Machine-learning estimates for known or invented materials (not first-principles results)

Within ML-HSE06+SOC, a Ge0.9375Sn0.0625/Si0.78125Ge0.21875 heterostructure, (001) orientation, at the in-plane lattice constant of GaAs (remark: this method failed a lab check) is found to have a CBO (second layer − the first layer) of -0.49 eV.
Within ML-r2SCAN, quasi-harmonic to first order, NiPd2Sb4 in C2/m is found to have a r²SCAN orientation-averaged coefficient of linear thermal expansion at 300 K of 12.5 ppm/°C.
Within ML-r²SCAN, HfZr2Si3 in P-62m (remark: without LO-TO splitting) is found to have a highest-frequency Γ mode without LO–TO splitting of 410 cm-1.
Within ML-DD-RSH-CAM, indium substituting for germanium in germanium diselenide in I41/acd (remark: further charges may be stable) is found to have a (1−/0) defect level above the top of the valence band of 0.80 eV.
iron(II) nitrate in Cc was studied in ML-r2SCAN+U (remark: without LO-TO splitting), where its highest-frequency Γ mode without LO–TO splitting equals 1534 cm-1.
Within ML-r2SCAN on a learned potential's paths, titanium vacancy diffusion in Ti8C5O3 in R-3m (path: the easiest) is found to have a migration energy of 3.36 eV.
Within ML-r2SCAN+rVV10, the (0001) surface of MgSi2C2Cl2 in R-3m is found to have an ionization potential of 5.98 eV.
amorphous Ni69La28Hf3 oxide was studied in ML-r2SCAN with HSE06's shift (remark: a learned potential made the glass; this method failed a lab check), where its predicted Tauc gap equals 4.01 eV.
Chlorine substituting for oxygen in lithium triniobate in Cmcm was studied in ML-HSE (remark: further charges may be stable), where its (0/1+) defect level above the top of the valence band equals 3.85 eV.
Within ML-r2SCAN+rVV10, AlNSCl3 in P21/c (remark: without LO-TO splitting) is found to have a highest-frequency Γ mode without LO–TO splitting of 1330 cm-1.
ScReIr6 in Fm-3m was studied in ML-r²SCAN, where its modulus of elasticity in shear equals 212 GPa.
Within ML-DFT-LDA, PrIr2Zn4 in P42/mnm is found to have a ΔEf of -0.41 eV/atom.
Within ML-r²SCAN, indium arsenate in Cmcm is found to have a predicted band gap Eg of 2.43 eV.
amorphous Ge15Se54Te14S17 was studied in ML-r2SCAN with HSE06's shift (remark: a learned potential made the glass; this method failed a lab check), where its predicted Tauc gap equals 1.42 eV.
Within ML-r2SCAN+rVV10, the (211) surface plane of arsenic telluride in Ia-3 is found to have a surface formation energy of 0.27 J/m^2.
Nitrogen substituting for selenium in BaAg2GeSe4 in I222 was studied in ML-HSE (remark: further charges may be stable), where its (1−/0) defect level above the top of the valence band equals 0.00 eV.
Within an ML model of a dielectric-dependent hybrid+SOC, an AgNbO3/BiAlO3 heterostructure, (001) orientation, at the in-plane lattice constant of CaZrO3 (remark: this method failed a lab check) is found to have a CBO (second layer − the first layer) of 0.29 eV.
Within ML-r²SCAN, the (11-24) surface plane of BaGeIrO6 in P-31c is found to have an ionization potential of 5.55 eV.
Within ML-r²SCAN, the (20-1) surface plane of I13Ge2 in C2/m is found to have a workfunction of 5.58 eV.
Within ML-r²SCAN, Ti8CN4 in P-4m2 is found to have a predicted band gap Eg of 0.00 eV.
Within ML-r2SCAN with HSE06 band edges, a vacant antimony site in Sb2O(FeN2) in Pccn (remark: further charges may be stable) is found to have a (1−/0) defect level above the top of the valence band of 0.50 eV.
Within ML-r²SCAN, Cu2ThO4 in P42/nnm (remark: without LO-TO splitting) is found to have a highest-frequency Γ mode without LO–TO splitting of 632 cm-1.
SrIrAu2Cu in P-3m1 was studied in ML-r²SCAN, where its modulus of elasticity in shear equals 31.1 GPa.
The (012) surface plane of SrGa5CuGe4Ru12 in Pnnm was studied in ML-r²SCAN, where its workfunction equals 4.23 eV.